Approximate values from a learned model for possibly hypothetical materials.

## BiScSe3 (R3m)
ML-r²SCAN+rVV10 results
largest gap in the phonon spectrum: 5 cm^-1

## Pb2CeO2(CO4)2 (P-1), at 300 K
ML-r2SCAN results
lattice thermal conductivity κ$_{l}$ in the c direction: 1.31 W/m·K